Approximate values from a learned model for materials that may not exist (not first-principles results).

[ML-r²SCAN+rVV10] Fd-3m NdMg2(100) on Fm-3m CaO(100) (remark: this method failed a lab check): work of separation = 0.84 J/m²
[ML-PBEsol+U] NbZrMnK5O5F6 (P4/nmm): electronic permittivity = 3.18
[ML-r²SCAN+D4] Li3SbS4 (Pmn2_1), neutral missing sulfur atom, μ_S at the S-rich limit: formation energy = 1.20 eV
[ML-r2SCAN meta-GGA] YZn3 contact on Ge(111): interface energy = 0.19 J/m²
[ML-r2SCAN meta-GGA] CrSi3 on amorphous HfSiO4 (remark: a learned potential made the glass; this method failed a lab check): effective work function = 4.34 eV
[ML-DFT (PBEsol)] ordered Al1.25In3.75Ag (Cmmm), (131) surface plane: work function = 4.11 eV
[ML-r²SCAN+U] RhGa2Cu3O6 (P6_3/mcm): mean electron effective mass = 0.72 electron masses
[ML-r2SCAN meta-GGA] amorphous SiO2/HfO2 interface modified by an oxide layer of 50 at.% Ca and 50 at.% W on a cation basis (remark: a learned potential made the glass; this method failed a lab check; the HfO2 is largely crystalline): threshold shift = -0.493 V